Estimates for ideal, clean interfaces

1. Na₂S (110)/CsPbCl₃ (110) interface: estimated r²SCAN+rVV10 interface separation energy 0.49 J/m^2
2. Fm-3m Cu(111) on P4/nmm ZrSiSe(001): estimated r²SCAN+rVV10 interface separation energy 1.04 J/m^2
3. ScB₂ (112̄0)/SrMoO₄ (001) interface: estimated r²SCAN+rVV10 (remark: this method failed a lab check: work of separation) interface separation energy 1.37 J/m^2
4. Pd₃B (110)/InSb (100) interface: estimated r²SCAN+rVV10 (remark: this method failed a lab check: work of separation) interface separation energy 2.04 J/m^2